Calculated results with some random noise added

monoclinic HfO₂ (P2₁/c), pair made of an Al dopant on a Hf site and a F dopant on an O site by approximate HSE06 hybrid DFT -> donor level (1+/0) above E_v 0.42 eV
4H-SiC (P6₃mc), pair made of a S dopant on a C site and a vacancy on the Si sublattice by approximate HSE06 hybrid DFT (remark: S_C–v_Si can rearrange into a lower defect) -> acceptor level (0/1-) below E_c 1.1 eV
cubic ZnS (F4̄3m), Sbᵢ migration, zinc-blende, singly negative by approximate r2SCAN meta-GGA (remark: In r2SCAN a form with the displaced host atom further from the guest, or the host further rearranged, lies up to 0.2 eV below the lowest compact form) -> migration barrier in all three dimensions 0.07 eV
diamond-cubic Ge (Fd3̄m), pair made of a substitutional Ga impurity and a substitutional N impurity by approximate HSE06 hybrid DFT -> binding energy E_b (Fermi energy at mid-gap, positive means attraction) 0.74 eV
bixbyite In₂O₃, pair made of a Mg dopant on an In site and a Mg dopant on an In site by approximate HSE06 hybrid DFT -> binding energy E_b (Mg_In (q = 0) + Mg_In (q = 0) ⇌ (Mg_In–Mg_In) (q = 0), positive means attraction) 1.52 eV
fluorite CaF₂, vacancy on the Ca sublattice by approximate HSE06 hybrid DFT (remark: the host may rearrange around v_Ca(0)) -> acceptor level (0/1-) above E_v 1.87 eV
alpha-quartz SiO₂ (P3₂21), pair made of a C dopant on a Si site and the Cu interstitial by approximate HSE06 hybrid DFT (remark: C_Si–Cu_i can rearrange into a lower defect) -> binding energy E_b (C_Si (q = 0) + Cuᵢ (q = +2) ⇌ (C_Si–Cuᵢ) (q = +2), positive means attraction) 0.51 eV
wurtzite AlN (P63mc), Be on Al's site next to Ca on Al's site by approximate HSE06 hybrid DFT -> acceptor level (0/1-) below E_c 4.26 eV
β-Si3N4 (P63/m), C on N's site by approximate HSE06 hybrid DFT -> acceptor level (0/1-) above E_v 1.38 eV
alpha-Al2O3 (R-3c), Hf on Al's site next to interstitial H by approximate HSE06 hybrid DFT -> binding energy E_b (Hf_Al (q = +1) + Hᵢ (q = +1) ⇌ (Hf_Al–Hᵢ) (q = +2), positive means attraction) -0.04 eV
anatase TiO2 (I41/amd), interstitial H next to interstitial H by approximate HSE06 hybrid DFT -> binding energy E_b (neutral defects, positive means attraction) -0.02 eV
zincblende InP (F4̄3m), pair made of a Be dopant on an In site and a Zn dopant on an In site by approximate HSE06 hybrid DFT (remark: the host may rearrange around Be_In–Zn_In(0)) -> binding energy E_b (neutral defects, positive means attraction) 0.65 eV
HfZrO4 (Pc), W on Hf's site next to a vacancy of Zr, an ordered alloy by approximate HSE06 hybrid DFT (remark: v_Zr(0) can rearrange into a lower defect; the host may rearrange around v_Zr(0); v_Zr can rearrange into a lower defect; a level of W_Hf–v_Zr may be missing) -> binding energy E_b (neutral defects, positive means attraction) 3.98 eV
tetragonal SnO₂ (P4₂/mnm), vacancy-mediated F diffusion on the O sublattice, rutile, singly positive by approximate r2SCAN meta-GGA (remark: The lowest form has the vacancy as far from the guest as the definition allows, so they may repel, and be kept together only by the definition; In r2SCAN, at the highest saddle, a mostly filled level lies 0.13 eV above the host's conduction edge, so with that method's gap the defect may not hold this charge there) -> migration barrier in all three dimensions 2.71 eV
wurtzite GaN, pair made of a Mg dopant on a Ga site and the F interstitial by approximate HSE06 hybrid DFT (remark: Mg_Ga–F_i can rearrange into a lower defect; F_i can rearrange into a lower defect) -> binding energy E_b (Mg_Ga (q = -1) + Fᵢ (q = -1) ⇌ (Mg_Ga–Fᵢ) (q = -2), positive means attraction) -0.24 eV
h-BN, pair made of antisite B on the N sublattice and a Si dopant on a B site by approximate HSE06 hybrid DFT -> binding energy E_b (B_N (q = -1) + Si_B (q = +1) ⇌ (B_N–Si_B) (q = 0), positive means attraction) 1.64 eV
hafnon (HfSiO₄), pair made of a F dopant on an O site and an Y dopant on a Hf site by approximate HSE06 hybrid DFT -> donor level (1+/0) above E_v 0.08 eV
cubic Cu₂O (Pn3̄m), pair made of a Mg dopant on a Cu site and a N dopant on an O site by approximate HSE06 hybrid DFT (remark: Mg_Cu–N_O(0) has rearranged away from the named sites) -> binding energy E_b (neutral defects, positive means attraction) 2.32 eV
monoclinic InGaZnO₄ (P2/m), pair made of a Hf dopant on an In site and the H interstitial, compositionally ordered alloy by approximate HSE06 hybrid DFT -> binding energy E_b (neutral defects, positive means attraction) 0.13 eV
cubic Rh (Fm3̄m), vacancy-mediated Si diffusion on the Rh sublattice, fcc by approximate r2SCAN meta-GGA -> migration barrier in all three dimensions 1.25 eV
cubic diamond (C), Sn–vacancy pair by approximate HSE06 hybrid DFT -> binding energy E_b (Sn_C (q = 0) + V_C (q = 0) ⇌ (Sn_C–V_C) (q = 0), positive means attraction) 9.6 eV
β-Ga₂O₃ (C2/m), pair made of an In dopant on a Ga site and a Mg dopant on a Ga site by approximate HSE06 hybrid DFT -> binding energy E_b (In_Ga (q = 0) + Mg_Ga (q = -1) ⇌ (In_Ga–Mg_Ga) (q = -1), positive means attraction) 0.12 eV
zincblende GaAs (F4̄3m), pair made of a B dopant on a Ga site and a vacancy on the As sublattice by approximate HSE06 hybrid DFT (remark: B_Ga–v_As can rearrange into a lower defect) -> transition level (3+/1+) above E_v -0.34 eV
trigonal GeO₂ (P3₁21), Hfᵢ migration, α-quartz, net charge +4 by approximate r2SCAN meta-GGA -> migration energy (E_m) parallel to [0 0 1] 1.21 eV
hexagonal BeO (P6₃mc), Cᵢ migration, wurtzite, doubly negative by approximate r2SCAN meta-GGA -> migration barrier in all three dimensions 1.95 eV
zincblende AlAs, pair made of a C dopant on an As site and a vacancy on the Al sublattice by approximate HSE06 hybrid DFT (remark: C_As–v_Al can rearrange into a lower defect) -> triple acceptor level (2-/3-) above E_v 1.36 eV
hexagonal La₂O₃, pair made of a Sr dopant on a La site and a vacancy on the O sublattice by approximate HSE06 hybrid DFT -> acceptor level (0/1-) above E_v 4.3 eV
cubic ZrN (Fm3̄m), Cᵢ migration, rock-salt by approximate r2SCAN meta-GGA -> migration barrier in all three dimensions 2.65 eV
cubic ZnSe (F4̄3m), Coᵢ migration, zinc-blende, singly positive, unpaired electrons: 2 by approximate r2SCAN meta-GGA -> migration barrier in all three dimensions 0.74 eV
monoclinic ZrO₂ (P2₁/c), pair made of a Sr dopant on a Zr site and a Ti dopant on a Zr site by approximate HSE06 hybrid DFT (remark: the host may rearrange around Sr_Zr–Ti_Zr(0); the host may rearrange around Sr_Zr(0)) -> binding energy E_b (neutral defects, positive means attraction) 1.16 eV
Si-I, pair made of the C interstitial and the F interstitial by approximate HSE06 hybrid DFT -> binding energy E_b (Fermi energy at the conduction band edge, positive means attraction) 1.94 eV
hexagonal WSe₂ (P6₃/mmc), Beᵢ migration, bulk 2H, doubly positive by approximate HSE06 hybrid DFT -> migration barrier within the (0 0 1) plane 0.86 eV